crystal, theory, remark, energy per unit area required to separate the layers [J/m2]
LiB(OH)₄ bilayer, ML-r2SCAN+rVV10, this method failed a lab check, 0.574
VOBr₂ bilayer, ML-r2SCAN+rVV10, this method failed a lab check, 0.235
YGeTe bilayer, ML-r2SCAN+rVV10, this method failed a lab check, 0.368
Ta₂BTe₂ bilayer, ML-r2SCAN+rVV10, this method failed a lab check, 0.376
SiTe bilayer, ML-r2SCAN+rVV10, this method failed a lab check, 0.300
GaCrTe₃ bilayer, ML-r2SCAN+rVV10, this method failed a lab check, 0.274
bilayer MgCl2, ML-r2SCAN+rVV10, this method failed a lab check, 0.168
BiPO₄ bilayer, ML-r2SCAN+rVV10, this method failed a lab check, 0.389
TaS₄I bilayer, ML-r2SCAN+rVV10, this method failed a lab check, 0.254
Sb₂O₃ bilayer, ML-r2SCAN+rVV10, this method failed a lab check, 0.349
V₂PtSe₆ bilayer, ML-r2SCAN+rVV10, this method failed a lab check, 0.368
Ga₂S₅ bilayer, ML-r2SCAN+rVV10, this method failed a lab check, 0.294